Within ML-r2SCAN+rVV10, non-crystalline 53La2O3–47B2O3 (mol%) (remark: a learned potential made the glass) is found to have a density of 5.01 g/cm³.
non-crystalline 61.1HfO2–29.9B2O3–9P2O5 (mol%) was studied in ML-r2SCAN+rVV10 (remark: a learned potential made the glass), where its density equals 5.44 g/cm³.
Within ML-r2SCAN+rVV10, non-crystalline 81.9HfO2–9.3ZrO2–3.6Al2O3–5.2SiO2 (mol%) (remark: a learned potential made the glass) is found to have a density of 8.46 g/cm³.
Within ML-r2SCAN+rVV10, amorphous Ti43Si33Pt19P5 oxide (remark: a learned potential made the glass) is found to have a density of 3.90 g/cm³.
non-crystalline 84SiO2–16SnO2 (mol%) was studied in ML-r2SCAN+rVV10 (remark: a learned potential made the glass), where its density equals 2.80 g/cm³.
a-Fe59Nb23B7Ga11 was studied in ML-r2SCAN meta-GGA (remark: a learned potential made the glass), where its density equals 7.89 g/cm³.
Within ML-r2SCAN+rVV10, amorphous Si85Sr15 oxynitride with 60% N (remark: a learned potential made the glass) is found to have a density of 3.10 g/cm³.
Within ML-r2SCAN meta-GGA, a-Ta41La34Nb18Co7 (remark: a learned potential made the glass) is found to have a density of 9.88 g/cm³.
Within ML-r2SCAN+rVV10, amorphous In49K9Se42 (remark: a learned potential made the glass) is found to have a density of 5.52 g/cm³.
a-Co80Zr11W9 was studied in ML-r2SCAN meta-GGA (remark: a learned potential made the glass), where its density equals 9.80 g/cm³.
non-crystalline Sb50Nb17S33 was studied in ML-r2SCAN+rVV10 (remark: a learned potential made the glass), where its density equals 5.19 g/cm³.
Within ML-r2SCAN+rVV10, non-crystalline 77.3HfO2–12.3Y2O3–10.4Al2O3 (mol%) (remark: a learned potential made the glass) is found to have a density of 7.82 g/cm³.
Within ML-r2SCAN+rVV10, amorphous Zn69Hf16Y15 oxynitride with 34% N (remark: a learned potential made the glass) is found to have a density of 6.37 g/cm³.
Within ML-r2SCAN+rVV10, non-crystalline 75HfO2–25Nb2O5 (mol%) (remark: a learned potential made the glass) is found to have a density of 7.23 g/cm³.
amorphous Si71Ca17Y12 oxynitride with 30% N was studied in ML-r2SCAN+rVV10 (remark: a learned potential made the glass), where its density equals 3.07 g/cm³.
amorphous Te81Ni19 oxide was studied in ML-r2SCAN+rVV10 (remark: a learned potential made the glass), where its density equals 5.54 g/cm³.